Wherever a method is named below, the value is a machine-learned estimate of what it would give, not a calculation or measurement. Some random noise has been added.

For Ga on Si's site next to Pt on Si's site in zinc-blende SiGe (F-43m, an ordered alloy), estimated DFT-HSE06 gives the binding energy (positive if they attract) (between neutral defects) as about 0.2 eV.
When interstitial Co next to interstitial Nb in zinc-blende ZnS (F-43m) is treated with estimated DFT-HSE06, the binding energy (positive if they attract) (between neutral defects) is 2.5 eV.
This section concerns the Cr-Zn pair (Cr_i–Zn_Si) in Si, whose E_b for neutral defects (> 0 is attractive) in estimated DFT-HSE06 is 2.13 eV.
What does estimated DFT-HSE06 give for the pairing energy (neutral defects, positive means attraction) of the Vac_P–Fe_In complex in zinc-blende InP? 0.46 eV.
The relaxed adhesion energy (work per area to split the interface, minimized over which surface keeps the impurity) that estimated DFT-r2SCAN assigns to a layer of Cu(111) on a substrate of β-YF3-structured YF<sub>3</sub>(010) with an amount of Ti equivalent to 0.60 ML sandwiched between them (remark: not checked against measurements) is about 1.05 J m⁻².
The short answer is that the estimated DFT-r2SCAN interface segregation energy for an interstitial Pt atom at the interface that Si(111) forms with Ta<sub>2</sub>AlC (remark: an idealized interface) is -2.4 eV.
Our estimated DFT-HSE06 estimate of the association energy (neutral pair from neutral constituents, positive means attraction) for C on Si's site next to Y on Si's site in zinc-blende SiGe (F-43m, an ordered alloy) is 0.82 eV.
Note that the estimated DFT-HSE06 pair dissociation energy (energy needed to split the neutral pair into isolated neutral defects) for the Fe adatom and the Ni-on-Mo substitution in adjacent positions in the MoSe<sub>2</sub> monolayer lattice is 2.9 eV.
As for Na on Hf's site next to interstitial O in HfSiO4 (I41/amd), the binding energy of the complex (neutral pair from neutral constituents, > 0 is attractive) with estimated DFT-HSE06 comes out at 2.1 eV.
We consider the Sb(0001)/Fe2P-structured Pd<sub>2</sub>Si(11-21) boundary decorated with 9.4 atoms of F per square nanometre (remark: this method has passed no lab check, and failed one on pairs that react), for which the estimated r2SCAN+rVV10 interfacial work of separation is about 0.5 J m⁻².
Estimated DFT-HSE06 puts the interstitial detachment energy (cost of moving the added interstitial far from the cluster, all species neutral) for a vacancy with three B on neighbouring lattice sites in diamond-cubic Ge (Fd-3m) with S at an interstitial site attached at about 4.5 eV.
The estimated DFT-HSE06 functional places the binding energy for neutral pair from neutral constituents (isolated defects minus complex) for an interstitial Cl atom next to substitutional Sc on the Sn site in rutile tin(IV) oxide (P42/mnm, No. 136) at about 1.84 eV.
Estimated DFT-r2SCAN predicts the solute segregation energy (energy with the dopant at its preferred interface site less that with it in the semiconductor) for Al on the Si sublattice in the interfacial region of Li/Si(111) (remark: an idealized interface) to be -1.04 eV.
Entry for the Ni–Pt complex (Ni(Si)–Pt(Si)) in zincblende SiGe (an ordered alloy): estimated DFT-HSE06 binding energy E_b (> 0 is attractive) for neutral defects = 0.5 eV.
For a pair made of an interstitial Mn atom and an interstitial Ti atom in wurtzite AlN, the estimated DFT-HSE06 pair binding energy (neutral defects, > 0 is attractive) is about 1.1 eV.
The estimated DFT-r2SCAN data give the interface segregation energy for Co at an interstitial site at the buried interface of Hf<sub>5</sub>Ge<sub>3</sub> (Mn5Si3 type)-covered Si(111) (remark: an idealized interface) as -3.08 eV.
